Machine-learning estimates for known or invented materials (not first-principles results):

crystal & space group & theory & effective mass of electrons [m_e] \\
\hline
monoclinic TmLuCl6 & #5 & ML-DFT-r2SCAN & 2.03 \\